Machine-learning estimates for possibly hypothetical materials (not calculations).

## ZnSn₂O₅ (No. 63), hydrogen interstitial
ML-r2SCAN with HSE06 band edges results
remark: further charges may be stable
transition level above valence band (+1/0): 2.7 eV

## Rb₆Ge₂O₇ (No. 14), oxygen vacancy defect
ML-HSE06 hybrid DFT results
remark: further charges may be stable
transition level above valence band (+1/0): 2.0 eV